Estimates from a network trained on simulations (not calculations).

With ML-r2SCAN, against HSE06's band edges, we obtain for a C$_\text{N}$ center in Al$_3$Ga$_4$Ge$_3$N$_{13}$Zn$_3$ [P6$_3$] a depth of the defect's deepest level from the nearer band edge of 1.15 eV. Calculations on a Sb$_\text{Sn}$ center in ordered CdSn$_{0.5}$Si$_{0.5}$P$_2$ [I$\bar{4}$] with ML-r2SCAN, against HSE06's band edges yield a depth of the defect's deepest level from the nearer band edge of 0.53 eV. Calculations on a Zr$_\text{Nb}$ center in Nb$_2$O$_5$ [P2$_1$/m] with ML-r2SCAN+rVV10, against HSE06's band edges yield a depth of the defect's deepest level from the nearer band edge of 1.17 eV. With ML-r2SCAN+rVV10, against HSE06's band edges, we obtain for a Fe$_\text{Al}$ center in ordered CuIn$_{0.5}$Al$_{0.5}$S$_2$ [I$\bar{4}$] a depth of the defect's deepest level from the nearer band edge of 0.79 eV. Calculations on interstitial B in LaY3O6 [Ia-3] with ML-r2SCAN, against HSE06's band edges yield a depth of the defect's deepest level from the nearer band edge of 1.71 eV. With ML-r2SCAN, against HSE06's band edges, we obtain for a N$_\text{O}$ center in Hf$_3$O$_8$Sn [P$\bar{1}$] a depth of the defect's deepest level from the nearer band edge of 2.20 eV. With ML-r2SCAN+rVV10, against HSE06's band edges, we obtain for Te vacancy in NaCa3GaAs2Te2 [P21/c] a depth of the defect's deepest level from the nearer band edge of 0.68 eV. With ML-r2SCAN, against HSE06's band edges, we obtain for a Tl$_\text{In}$ center in AsInSe [Pbam] a depth of the defect's deepest level from the nearer band edge of 0.487 eV. Calculations on a H$_\text{i}$ center in BeSb$_4$Si$_2$Zn [I$\bar{4}$] with ML-r2SCAN, against HSE06's band edges yield a depth of the defect's deepest level from the nearer band edge of 0.357 eV. With ML-r2SCAN, against HSE06's band edges, we obtain for a Mg$_\text{i}$ center in O$_{12}$Sc$_4$Si$_3$ [I$\bar{4}$3d] a depth of the defect's deepest level from the nearer band edge of 1.33 eV. Calculations on an Ag$_\text{i}$ center in GeO [P2$_1$2$_1$2$_1$] with ML-r2SCAN, against HSE06's band edges yield a depth of the defect's deepest level from the nearer band edge of 0.420 eV. With ML-r2SCAN, against HSE06's band edges, we obtain for a Cu$_\text{Ge}$ center in Ag$_2$GeS$_3$ [Cmc2$_1$] a depth of the defect's deepest level from the nearer band edge of 0.67 eV. With ML-r2SCAN, against HSE06's band edges, we obtain for an In$_\text{Ti}$ center in O$_6$Pb$_4$Ti [Cc] a depth of the defect's deepest level from the nearer band edge of 0.80 eV. Calculations on a Rh$_\text{Cu}$ center in Cu$_3$PS$_2$Se$_2$ [Pmn2$_1$] with ML-r2SCAN, against HSE06's band edges yield a depth of the defect's deepest level from the nearer band edge of 0.61 eV. With ML-r2SCAN, against HSE06's band edges, we obtain for a F$_\text{i}$ center in GeO$_5$Sn$_3$ [P2$_1$] a depth of the defect's deepest level from the nearer band edge of 0.66 eV. Calculations on interstitial Br in WMoS4 [Pmma] with ML-r2SCAN+rVV10, against HSE06's band edges yield a depth of the defect's deepest level from the nearer band edge of 0.485 eV. Calculations on an As$_\text{F}$ center in C$_6$F$_4$O$_2$ [P2$_1$/c] with ML-r2SCAN+rVV10, against HSE06's band edges yield a depth of the defect's deepest level from the nearer band edge of 0.99 eV. Calculations on a Hf$_\text{Ta}$ center in LiO$_3$Ta [R3c] with ML-r2SCAN, against HSE06's band edges yield a depth of the defect's deepest level from the nearer band edge of 0.99 eV. Calculations on interstitial H in Ga2BiP [I-42d] with ML-r2SCAN+rVV10, against HSE06's band edges yield a depth of the defect's deepest level from the nearer band edge of 0.202 eV. Calculations on a Pd$_\text{Sn}$ center in AsCdPSn [Cc] with ML-r2SCAN+rVV10, against HSE06's band edges yield a depth of the defect's deepest level from the nearer band edge of 0.270 eV. Calculations on an Ag$_\text{i}$ center in orthorhombic BiNbO$_4$ with ML-r2SCAN, against HSE06's band edges yield a depth of the defect's deepest level from the nearer band edge of 1.50 eV. Calculations on interstitial H in AlSiCN [P3m1] with ML-r2SCAN+rVV10, against HSE06's band edges yield a depth of the defect's deepest level from the nearer band edge of 2.14 eV. Calculations on an In$_\text{Si}$ center in Mg$_2$Se$_8$Si$_3$ [P$\bar{4}$] with ML-r2SCAN, against HSE06's band edges yield a depth of the defect's deepest level from the nearer band edge of 0.73 eV. With ML-r2SCAN, against HSE06's band edges, we obtain for a Mn$_\text{Zr}$ center in cubic O$_8$W$_2$Zr [P2$_1$3] a depth of the defect's deepest level from the nearer band edge of 2.26 eV.